Estimates for ideal, clean interfaces

## pyrite-type PdSb2 (111) covered by tetragonal WSi2 (110)
ML-r²SCAN+rVV10 results
work of separation: 2.9 J/m²

## cubic HfB12 (110) covered by hexagonal Ti (10-11)
ML-r²SCAN+rVV10 results
work of separation: 6.1 J/m²

## P63/mmc Re(0001) on P4132 Nb3Al2C(100)
ML-r²SCAN+rVV10 results
work of separation: 4.6 J/m²

## tetragonal W2B (001) covered by L12 NbRh3 (100)
ML-r²SCAN+rVV10 results
work of separation: 6.5 J/m²

## anti-Ruddlesden-Popper Ca4P2O (101) covered by bcc Ta (110)
ML-r²SCAN+rVV10 results
remark: this method failed a lab check: work of separation
work of separation: 1.8 J/m²

## tetragonal Ta3B2 (110) covered by L12 ScRh3 (110)
ML-r²SCAN+rVV10 results
work of separation: 5.2 J/m²

## cubic ZnSe (100) covered by hexagonal Ta2AlC (0001)
ML-r²SCAN+rVV10 results
remark: this method failed a lab check: work of separation
work of separation: 2.6 J/m²

## cubic BAs (110) covered by α-Ge3N4 (10-10)
ML-r²SCAN+rVV10 results
work of separation: 1.6 J/m²

## P-4m2 Ga2AsP(100) [zincblende (110)] on Pn-3m SiC2N4(110)
ML-r²SCAN+rVV10 results
work of separation: 0.4 J/m²

## cubic HoTl (110) covered by cubic HfRu (100)
ML-r²SCAN+rVV10 results
work of separation: 3.5 J/m²

## loellingite FeAs2 (001) covered by WC-type ZrTe (10-11)
ML-r²SCAN+rVV10 results
remark: this method failed a lab check: work of separation
work of separation: 2.6 J/m²

## half-Heusler ZrCoBi (110) covered by fcc Pt (111)
ML-r²SCAN+rVV10 results
remark: this method failed a lab check: work of separation
work of separation: 3.7 J/m²